Within ML-r2SCAN+rVV10, amorphous Si–Te–Se (35 at.% Si, 41 at.% Te and 24 at.% Se) (remark: a learned potential made the glass) is found to have a formation energy of -0.10 eV atom⁻¹.
amorphous AlSrHfOx (Al:Sr:Hf = 53:28:19) was studied in ML-r2SCAN+rVV10 (remark: a learned potential made the glass), where its formation energy equals -3.38 eV atom⁻¹.
Within ML-r2SCAN+rVV10, amorphous HfPOx (Hf:P = 70:30) (remark: a learned potential made the glass) is found to have a formation energy of -3.33 eV atom⁻¹.
amorphous TiNbGeOx (Ti:Nb:Ge = 60:24:16) was studied in ML-r2SCAN+rVV10 (remark: a learned potential made the glass), where its formation energy equals -2.92 eV atom⁻¹.